A fitted model's guesses for known or invented materials (not first-principles results):

## MAX-phase Ti₂AlN(0001)/tetragonal Mo₂B(101) junction
ML-r2SCAN+rVV10 results
remark: this method failed a lab check
ideal work of separation: 5.19 J/m^2

## rhombohedral InSe(0001)/rock-salt TbN(100) junction
ML-r2SCAN+rVV10 results
remark: this method failed a lab check
ideal work of separation: 0.44 J/m^2